Surrogate-model predictions

Formula & Method & Ideal work of separation (W$_{sep}$) [J m⁻²] \\
\hline
cubic Laves phase LuIr$_2$ (110)/tetragonal TiAl$_3$ (112) junction & ML-predicted r2SCAN+rVV10 & 4.4 \\
orthorhombic InPO$_4$ (011)/trigonal CaMg$_2$As$_2$ (0001) junction & ML-predicted r2SCAN+rVV10 & 1.4 \\